Surrogate-model predictions

| compound | theory | remark | ideal work of separation [J/m2] |
|---|---|---|---|
| barium(110) on a ditungsten carbide (101) substrate | surrogate r2SCAN+rVV10 | this method has passed no lab check, and failed one on pairs that react | 2.19 |
| NbPd3(001) (I4/mmm)/lead chloride (100) (Pnma) stack | surrogate r2SCAN+rVV10 | this method failed a lab check: work of separation | 1.53 |
| Ba3SnO(100) (Pm-3m)/calcium pyrotantalate (100) (Fd-3m) stack | surrogate r2SCAN+rVV10 | this method failed a lab check: work of separation | 1.38 |
| cobalt(0001) (P6_3/mmc)/strontium fluoride (111) (Fm-3m) stack | surrogate r2SCAN+rVV10 | this method failed a lab check: work of separation | 0.45 |